Estimated by a model fitted to DFT

formula & space group & system & theory & association energy (isolated defects minus complex) for (Beᵢ-Nᵢ)³⁻ from Beᵢ⁰ + Nᵢ³⁻ [eV] \\
\hline
monoclinic HfO2 & P21/c & interstitial Be next to interstitial N & surrogate DFT-HSE06 & 0.63 \\